Approximate values: calculated results with some random noise added.

Note on Se for Ge in plane 4 (site 5, with 1 Ge and 3 Si as neighbours) at a contact of amorphous Ti0.50(Si,Ge)0.50 on Si0.5Ge0.5, wide sample 3: segregation energy from the bulk with approximate HSE06+SOC is about -1.46 eV.
In this work, the segregation energy (from the interior of GaAs) for Se_As at the In0.25Ga0.75As/GaAs(001) interface (1.56×10¹⁴/cm²) at the approximate r2SCAN meta-GGA level is -0.1 eV.
Note that the approximate HSE06 hybrid DFT binding energy (positive if they attract) (between neutral defects) for the Va_Al-Ge_Al complex in AlN (remark: v_Al can rearrange into a lower defect) is about 4.15 eV.
Result for the F_O-F_O complex in MgO, approximate HSE06 hybrid DFT level, metastable transition level below conduction band (+1/0): 0.34 eV.
For a system consisting of Fe on Ga's site next to Li on Ga's site in wurtzite GaN (P63mc), the approximate HSE06 hybrid DFT binding energy (positive if they attract) (between neutral defects) is 0.35 eV.
The entry for diffusion of the Cl_O-Va_O complex in SnO (P4/nmm, tetragonal, +1 charge state) records the approximate r2SCAN meta-GGA upper bound on the migration barrier (in all three dimensions) as about 2.78 eV.
Result for Ru migration by the interstitial mechanism in GaP (F-43m, zinc-blende, charge 0, unpaired electrons: 2), approximate r2SCAN meta-GGA level, migration barrier (in all three dimensions): about 0.4 eV.
Question: For the C-for-Si substitution in layer 1 of a-Y0.33Si0.67/Si interface sample 2 (site 3, NN: 2 Y + 3 Si), what is the shift of the electron barrier in approximate r2SCAN (Ansatz, on VASP's structure)? Answer: -0.1 eV.
Next is N on O's site next to interstitial H in monoclinic ZrO2 (P21/c), where approximate HSE06 hybrid DFT puts the metastable transition level below conduction band (+4/+3) at 3.27 eV.
At the approximate r2SCAN+rVV10 with HSE06 band edges level, the conduction offset (film less substrate) for P-4m2 AlGaAs2(001) [zincblende (100)] on Fm-3m Na2Se(111) is 0.08 eV.
Density functional theory with approximate r2SCAN meta-GGA puts the segregation energy (from the interior of Si0.5Ge0.5) for In in place of Ge or Si at the interface of Si0.5Ge0.5 on Si(111) (1.95×10¹⁴ per cm²) (remark: the alloy is an ordered stand-in) at about 0.01 eV.
Entry for the P_Si-Ga_Si complex in alpha-quartz SiO2 (P3_221): approximate r2SCAN meta-GGA transition level above valence band (+1/0) = -0.05 eV.
The approximate HSE06 hybrid DFT data give the transition level below conduction band (0/-1) for Pt on Si's site next to interstitial Na in diamond cubic Si (Fd-3m) as about 0.25 eV.
Approximate r2SCAN meta-GGA puts the segregation energy at the deepest site for the Cu(Pd) alloy at 550 K at -0.18 eV.
What does approximate HSE06 hybrid DFT give for the transition level above valence band (+3/+2) of the Va_O-Hf_Al complex in rhombohedral AlLaO3? 2.36 eV.
